Machine-learning estimates, not calculations

Task: estimate the ML-predicted r2SCAN result for Ga_O–V_O pair in the +1 charge state in wurtzite BeO.
Answer: migration energy 4.47 eV